Estimated by a model fitted to DFT

β-Ga2O3 (space group C2/m), W replacing a Ga atom paired with an O interstitial | ML-HSE06 | binding energy (positive if they attract) (W_Ga(+1) + O_i(-2) → W_Ga–O_i(-1)) 1.7 eV
C-type Y2O3, one S atom in place of a host O atom as a nearest neighbour of As substituting for Y | surrogate HSE06 | stabilization energy of the pair in As_Y(-2) + S_O(0) → As_Y–S_O(-2) 1.5 eV
diamond cubic Si (space group Fd-3m), interstitial O atom and Cu at an interstitial site on neighbouring sites | ML-predicted HSE06 | binding energy with the Fermi level at the conduction band's bottom 0.24 eV
crystalline InGaZnO4, with Ga and Zn ordered in rows, Ba substituting for In next to a P_O substitution | ML-estimated HSE06 | binding energy of the -1 complex 0.05 eV
tetragonal rutile SnO2, Si on Sn's site next to Te on O's site | ML-predicted HSE06 | binding energy (positive if they attract) (between neutral defects) 0.84 eV
4H-SiC, Ag_C-V_Si pair | surrogate HSE06 | neutral binding energy 5.28 eV
alpha-BeO, nearest-neighbour configuration of the B_Be substitutional defect and one Ag atom in place of a host Be atom | ML-HSE06 | binding energy (positive if they attract) (Ag_Be(-1) + B_Be(-4) → Ag_Be–B_Be(-5)) -1.36 eV
ferroelectric orthorhombic HfO2, interstitial Be paired with the Re_Hf substitutional defect at nearest-neighbour distance | ML-HSE06 | binding energy at E_F = the conduction band's bottom -0.16 eV